- Sm₂InS in Cmcm, (111) face: ML-DFT (r2SCAN) E_surf 0.8 J/m^2
- Pt₃La on an amorphous HfO₂ substrate, with 7 O/nm² at the interface: ML-DFT (r2SCAN) (remark: a learned potential made the glass) unrelaxed W_sep 3.3 J/m^2
- Ni₄OsBr₄ in C2/c, (130) face: ML-DFT (r2SCAN) E_surf 0.1 J/m^2
- amorphous SiO₂/HfO₂ with a mixed-oxide dipole layer (75% Y, 25% Al): ML-DFT (r2SCAN) (remark: a learned potential made the glass; this method failed a lab check; the HfO2 is largely crystalline) shift in threshold voltage -0.29 V
- CuAl2 on AlN(0001): ML-r²SCAN with HSE06 band edges (remark: this method failed a lab check) Schottky barrier Φn 2.5 eV
- NaBaScMoO₆ in F-43m: ML-hybrid DFT (HSE06) electronic contribution to the dielectric constant 4.7
- YTa₃Bi₄ in Pm-3m: ML-r²SCAN, from the Fermi surface average plasma frequency ωp 4.3 eV
- Ba₃SrSi₂S₈ in P-3m1: ML-DFT (r2SCAN) compression modulus 41 GPa